{"compound": "SnSe2 monolayer in contact with NiAl(110)", "method": "ML-r2SCAN+rVV10", "ideal work of separation (unrelaxed) [J/m2]": 4.5}
{"compound": "Bi2Te3 monolayer in contact with VS2", "method": "ML-r2SCAN+rVV10", "ideal work of separation (unrelaxed) [J/m2]": 0.3}
{"compound": "monolayer MoS2 on Ti2CCl2", "method": "ML-r2SCAN+rVV10", "ideal work of separation (unrelaxed) [J/m2]": 0.3}
{"compound": "HfSe2 monolayer in contact with HfTe2", "method": "ML-r2SCAN+rVV10", "ideal work of separation (unrelaxed) [J/m2]": 0.2}
{"compound": "WSi2N4 monolayer in contact with Nb(110)", "method": "ML-r2SCAN+rVV10", "ideal work of separation (unrelaxed) [J/m2]": 0.5}
{"compound": "MoTe2 monolayer in contact with Sb(0001)", "method": "ML-r2SCAN+rVV10", "ideal work of separation (unrelaxed) [J/m2]": 0.3}
{"compound": "monolayer phosphorene on Ru(0001)", "method": "ML-r2SCAN+rVV10", "ideal work of separation (unrelaxed) [J/m2]": 3.8}
{"compound": "SnSe2 monolayer in contact with Ru(0001)", "method": "ML-r2SCAN+rVV10", "ideal work of separation (unrelaxed) [J/m2]": 5.2}
{"compound": "monolayer ZrS3 on AuIn2(111)", "method": "ML-r2SCAN+rVV10", "ideal work of separation (unrelaxed) [J/m2]": 0.4}
{"compound": "WSe2 monolayer in contact with TaSe2", "method": "ML-r2SCAN+rVV10", "ideal work of separation (unrelaxed) [J/m2]": 0.3}
{"compound": "BiOI monolayer in contact with Pd(111)", "method": "ML-r2SCAN+rVV10", "ideal work of separation (unrelaxed) [J/m2]": 0.9}
{"compound": "monolayer WSSe (S side down) on Ru(0001)", "method": "ML-r2SCAN+rVV10", "ideal work of separation (unrelaxed) [J/m2]": 1.5}